compound, space group, theory, result
Al2Cu2Pd3, R-3m, ML-r²SCAN, density of states at the Fermi level 0.300 per eV per atom
InLi8, I4/mmm, ML-r²SCAN, RMS Fermi velocity 7.46 ×10⁵ m/s
Ni6CaB4, P-3m1, ML-r²SCAN, RMS Fermi velocity 3.10 ×10⁵ m/s
MnLaC2, Cc, ML-r²SCAN, spin polarization at the Fermi level -30 %
NiSnGe, F-43m, ML-r²SCAN, C12 84 GPa
Ru6La2CaSi6, Immm, ML-r²SCAN, interband imaginary permittivity ε″ at 2 eV 13.5
Ir2Ra3O9, R-3c, ML-r²SCAN, mh* (ab plane) 7.9 m0
Ho2AuMg5, I4/mcm, ML-r²SCAN, interband imaginary permittivity ε″ at 1.25 eV 34.3
Ni4CrSc, F-43m, ML-r²SCAN, interband imaginary permittivity ε″ at 1.25 eV 44.3
InPd2Mg2, P4/mbm, ML-r2SCAN+rVV10, crystal binding energy relative to isolated atoms 3.57 eV per atom
Ag30In3Zn25Sb2, P-4m2, ML-r²SCAN, daylight transmission at 10 nm thickness 22.5 %
MoSi3P2, Pc, ML-r²SCAN, ε_ionic 2.34